# Output of a DFT surrogate for real and hypothetical materials (not calculations)

## SrScRu2Ga4 in Amm2
ML-r²SCAN results
cohesive energy per atom with spin-orbit coupling (SOC): 4.08 eV/atom